β-Al₁.₅Ga₀.₅O₃/β-Al₁.₅In₀.₅O₃ grown on β-Al₁.₂₅In₀.₅Ga₀.₂₅O₃(−201) was studied in an ML model of a dielectric-dependent hybrid + SOC (remark: this method failed a lab check), where its barrier height for electrons going from β-Al₁.₅Ga₀.₅O₃ to β-Al₁.₅In₀.₅O₃ equals -0.1 eV.
Within an ML model of a dielectric-dependent hybrid + SOC, AgNbO₃/CsTaO₃ grown on BaHf₀.₂₅Ti₀.₇₅O₃(001) (remark: this method failed a lab check) is found to have a barrier height for electrons going from AgNbO₃ to CsTaO₃ of 0.9 eV.
Within an ML model of a dielectric-dependent hybrid + SOC, PbTiO₃/YLuO₃ grown on KTaO₃(001) (remark: this method failed a lab check) is found to have a barrier height for electrons going from PbTiO₃ to YLuO₃ of 3.4 eV.
PbSnO₃/PbTiO₃ grown on LaAl₀.₅Ga₀.₅O₃(001) was studied in an ML model of a dielectric-dependent hybrid + SOC (remark: this method failed a lab check), where its barrier height for electrons going from PbSnO₃ to PbTiO₃ equals -0.3 eV.
Within an ML model of a dielectric-dependent hybrid + SOC, BiLuO3/SrZr0.25Sn0.75O3 on Ba0.5Ca0.5ZrO3(001) (remark: this method failed a lab check) is found to have a barrier height for electrons going from BiLuO₃ to SrZr₀.₂₅Sn₀.₇₅O₃ of 0.1 eV.
Within an ML model of a dielectric-dependent hybrid + SOC, β-Ga2O3/β-Al1.25Ga0.75O3 on β-AlGaO3(001) (remark: this method failed a lab check) is found to have a barrier height for electrons going from β-Ga₂O₃ to β-Al₁.₂₅Ga₀.₇₅O₃ of 1.2 eV.
Within an ML model of a dielectric-dependent hybrid + SOC, β-In₀.₂₅Ga₁.₇₅O₃/β-Al₁.₅In₀.₅O₃ grown on β-Al₀.₇₅In₀.₂₅GaO₃(001) (remark: this method failed a lab check) is found to have a barrier height for electrons going from β-In₀.₂₅Ga₁.₇₅O₃ to β-Al₁.₅In₀.₅O₃ of 1.0 eV.
Within an ML model of a dielectric-dependent hybrid + SOC, BaSnO₃/BaHf₀.₇₅Ti₀.₂₅O₃ grown on NdScO₃(001) (remark: this method failed a lab check) is found to have a barrier height for electrons going from BaSnO₃ to BaHf₀.₇₅Ti₀.₂₅O₃ of 1.3 eV.